# Estimates from a network trained on simulations for real and hypothetical materials

Crystal; Space group; System; Theory; Result
Ca2YCu5S6; C2/m; (10-1) facet, from the bulk band edges; ML-r2SCAN; valence band maximum below the vacuum level 4.43 eV
La7Mg17Zr2Cu14; C2/m; -; ML-r2SCAN; estimated band gap Eg 0.00 eV